# A fitted model's guesses for possibly hypothetical materials

| Compound | Functional | ΔG$_{seg}$ (bulk → GB) [eV] |
|---|---|---|
| Re-doped Al at 650 K | ML-r2SCAN | -0.29 |
| Fe-doped W at 900 K | ML-r2SCAN | -0.88 |
| C-doped Ni at 500 K | ML-r2SCAN | -0.82 |
| K in Ag at 450 K | ML-r2SCAN | -0.88 |
| F in Au at 550 K | ML-r2SCAN | -0.46 |
| In-doped Au at 650 K | ML-r2SCAN | -0.25 |
| Ni-doped Ta at 650 K | ML-r2SCAN | -1.31 |
| Fe-doped Cu at 850 K | ML-r2SCAN | -0.15 |
| O-doped Pt at 400 K | ML-r2SCAN | -0.59 |
| Cl-doped Au at 750 K | ML-r2SCAN | -0.51 |
| K in Mo at 800 K | ML-r2SCAN | -2.25 |
| Ta in Ti at 900 K | ML-r2SCAN | -0.20 |
| Na-doped Ti at 850 K | ML-r2SCAN | -0.25 |
| Fe-doped Ag at 700 K | ML-r2SCAN | -0.10 |
| Ir-doped Ru at 800 K | ML-r2SCAN | -0.15 |
| Sn-doped Ti at 550 K | ML-r2SCAN | -0.23 |
| O in Ni at 900 K | ML-r2SCAN | -1.26 |
| Ba-doped Ti at 400 K | ML-r2SCAN | -0.67 |
| Bi-doped Cu at 500 K | ML-r2SCAN | -1.04 |
| Li-doped Al at 900 K | ML-r2SCAN | -0.20 |
| N in Al at 650 K | ML-r2SCAN | -0.34 |
| Re in Ni at 900 K | ML-r2SCAN | -0.16 |
| In-doped Cu at 500 K | ML-r2SCAN | -0.56 |
| Nb-doped Pd at 500 K | ML-r2SCAN | -0.10 |